Estimated by a model fitted to DFT

We ran ML-r2SCAN+rVV10 on ThO2 (110) (fluorite structure) with a Mg (0001) overlayer (remark: this method failed a lab check: a work of adhesion's change between two substrates) and found that its separation work is 0.82 J m⁻².

When Fm-3m Co2MnAl(111) on F-43m AlP(111)A is calculated with ML-r2SCAN+rVV10 (remark: this method failed a lab check: work of separation), the ideal work of separation (W_sep) is 3.08 J m⁻².